Machine-learning estimates for possibly hypothetical materials.

β-Sc0.5Ga1.5O3/β-Al1.25Ga0.75O3 on β-Sc1.5Ga0.5O3(−201) was studied in an ML model of a dielectric-dependent hybrid+SOC (remark: this method failed a lab check), where its valence band discontinuity ΔE_v (positive if higher in β-Sc0.5Ga1.5O3) equals 0.3 eV. Within ML-r2SCAN, amorphous As69Al31 oxide (remark: a learned potential made the glass) is found to have a predicted E_g including tail states of 3.5 eV. The (0001) surface of LiRb2CrF6 (P-3m1) was studied in ML-r2SCAN, where its surface formation energy equals 0.3 J/m². Within ML-r2SCAN+rVV10, ZnTiO3 (10−14) (ilmenite structure) with a Cr (110) overlayer (remark: this method failed a lab check) is found to have an ideal work of separation of 2.2 J/m². indium-germanium-boron-tellurium glass (23 at.% In, 17 at.% Ge, 11 at.% B and 49 at.% Te) was studied in ML-r2SCAN with HSE06's shift (remark: a learned potential made the glass; this method failed a lab check), where its predicted Tauc band gap equals 0.6 eV. a cubic ThN (111) contact to rhombohedral YOF (0001) was studied in ML-r2SCAN+rVV10 with HSE06 band edges (remark: this method failed a lab check), where its E_c − E_F at the interface equals 1.5 eV. Within ML-HSE06, a nitrogen dopant on a phosphorus site (N_P) in cadmium phosphide (CdP2) (P43212, No. 96) (remark: further charges may be stable) is found to have a (1+/0) defect level above the top of the valence band of 0.1 eV. Cr3Ru on a-HfSiO4, with 4.5 O/nm² at the interface was studied in ML-r2SCAN (remark: a learned potential made the glass; this method failed a lab check), where its WF_eff equals 4.8 eV. Within ML-r2SCAN, the (101) face of tetragonal ZrO2 is found to have an E_vac − E_VBM of 7.3 eV. Within ML-r2SCAN, Ta-Hf-Al-O glass (cation ratio Ta:Hf:Al = 59:24:17) (remark: a learned potential made the glass) is found to have a dielectric constant κ (static) of 16. Within ML-r2SCAN+rVV10, Hf/P-doped Ta2O5 glass (11 cation % Hf and 10 cation % P) (remark: a learned potential made the glass) is found to have a Young's modulus of 89 GPa. Within ML-r2SCAN, the Re-Al compound Re4Al3 (R-3, No. 148) is found to have a plasma energy of 3.0 eV. Within ML-HSE06+SOC, the AlAs/In0.4375Al0.4375Ga0.125As heterojunction, coherently strained to (110)-oriented GaP0.875Sb0.125 (remark: this method failed a lab check) is found to have a conduction band discontinuity ΔE_c (positive if higher in In0.4375Al0.4375Ga0.125As) of 0.0 eV. A neutral Zn vacancy in La8Zn2Ge (C2/m) (Zn-rich) was studied in ML-r2SCAN, where its formation energy E_f equals 1.2 eV. Within ML-r2SCAN+rVV10 with HSE06 band edges, Fm-3m CsF(100) on P21/c Ca3WO6(001) is found to have a valence band discontinuity ΔE_v (positive if higher in CsF) of -2.0 eV. Within ML-r2SCAN+U, magnesium tantalum vanadium oxide (MgTaVO6) (P42nm, No. 102) is found to have a formation energy per atom of -2.8 eV atom⁻¹.